Machine-learning estimates, not calculations

hexagonal NiSb(0001) on a tetragonal MoO$_{2}$(001) substrate by estimated r2SCAN+rVV10 => work of separation W$_{sep}$ 2.42 J/m2
hexagonal Zr$_{5}$Al$_{3}$C(10$\bar{1}$0) on a hexagonal MoC(10$\bar{1}$0) substrate by estimated r2SCAN+rVV10 => work of separation W$_{sep}$ 4.55 J/m2